# ML estimates for real and hypothetical materials (not simulated directly)

ML-r2SCAN+rVV10 run on In2AsSe2 (C2/m, monoclinic), temperature: 300 K finished: tunnelling percent of conductivity = 3.9
ML-DFT-r2SCAN run on Ca3CrN4 (Pmn21), at 300 K finished: tunnelling percent of conductivity = 5.3
ML-DFT-r2SCAN run on Si2OTeF4 (P-42m), at 300 K finished: tunnelling percent of conductivity = 12.9
ML-DFT-r2SCAN run on wurtz-stannite Cu2MnSiSe4, temperature: 300 K finished: tunnelling percent of conductivity = 3.6